Machine-learning estimates, not calculations

| crystal | functional | remark | work of separation [J/m^2] |
|---|---|---|---|
| monoclinic MoO2(10-1)/Hf(10-11) | surrogate r2SCAN+rVV10 | - | 4.08 |
| Fm-3m NbN(100) on Fm-3m Al(111) | surrogate r2SCAN+rVV10 | - | 1.68 |
| Ni(001) bonded to Co2Si-structured Ni2Si(210) | surrogate r2SCAN+rVV10 | this method has passed no lab check, and failed one on pairs that react | 4.3 |
| TiB2(10-11)/Te2O5(100) | surrogate r2SCAN+rVV10 | this method failed a lab check: work of separation | 3.23 |
| ZnTe(110)/Sr3GeO(100) | surrogate r2SCAN+rVV10 | - | 1 |
| P-3m1 Ge2Sb2Te5(0001) on R-3m NaRhO2(10-14) | surrogate r2SCAN+rVV10 | - | 0.66 |
| Cmcm Pd3S(001) on C2/m NbAs2(20-1) | surrogate r2SCAN+rVV10 | - | 2.42 |
| HfMo2(110)/SmSF(001) | surrogate r2SCAN+rVV10 | this method failed a lab check: work of separation | 2.34 |
| Fm-3m K2SiF6(110) on Pnma SrHfO3(101) | surrogate r2SCAN+rVV10 | - | 0.57 |
| Os(0001)/NaBiO3(0001) | surrogate r2SCAN+rVV10 | this method failed a lab check: work of separation | 3.65 |
| NiSi(001)/PdTe2(0001) | surrogate r2SCAN+rVV10 | - | 1.42 |
| Cs2Se3(110)/Ba2PCl(0001) | surrogate r2SCAN+rVV10 | - | 0.43 |